Y₂IrPt₃Ga₄ intermetallic (P4̄m2, #115) / ML-r²SCAN / C66: 53 GPa
Pb2Mn2CrO9 (P-1) / ML-r2SCAN+U / C66: 36 GPa